Properties predicted by machine learning for materials that may not exist (not calculations)

ML-r²SCAN+U predicts that MnCu6RuO13 [R3m] has a Fermi-level spin polarization magnitude of 71.2 %. ML-r²SCAN gives BaMo4Cu8 [I4/mmm] an ε2^inter(1 eV) of 35.6. ML-r²SCAN gives Zn2Sc3Pd9 [Cmcm] an ε2 at 633 nm of 21.3. ML-r²SCAN+rVV10 predicts that Nb2ZrS10 [P21212] has a me*[001] of 2.80 m_e. ML-r²SCAN with HSE06 band edges gives a magnesium dopant on an aluminum site in InAl3As4 [P-43m] (remark: further charges may be stable) a (0/−1) level's depth below the conduction band minimum of 2.06 eV. ML-r²SCAN predicts that Co5Rh4 [I4/mmm] has a spin polarisation of the current of 28 %. ML-r²SCAN+rVV10 predicts that CsK3S2 [P-4m2] has a mh* along c of 3.7 m_e. ML-r²SCAN predicts that Li2Zn2Cr10TeO16 [I-4m2] has a vibrational free energy at 200 K of 63.6 meV/atom. ML-r²SCAN gives Ca2AlIn6NiAg [P21/m] an ε2^inter(1.5 eV) of 32.0. ML-r²SCAN predicts that Ti10Al2Cd2C4N [P3m1] has an elastic stiffness C12 of 75 GPa. ML-r²SCAN gives Ce4Zn2FeNiRu2 [Cmc21] an unscreened Drude plasma energy of 1.80 eV. ML-r²SCAN predicts that Sr3Ni2P4 [C2/m] has a universal elastic anisotropy (AU) of 0.208. ML-r²SCAN+rVV10 gives C7H9N2As4P [P-1] an energy of the next conduction band above the lowest one of 0.16 eV. ML-r²SCAN+rVV10 gives Cu4ZrSe4 [I-42m] a width of the widest forbidden frequency range between phonon bands of 72 cm^-1. ML-r²SCAN predicts that V4Si5As3 [P4mm] has a Young's modulus (Y) of 315 GPa. ML-r²SCAN predicts that Ca5MgS6 [C2/m] has an elastic stiffness C44 of 47.8 GPa.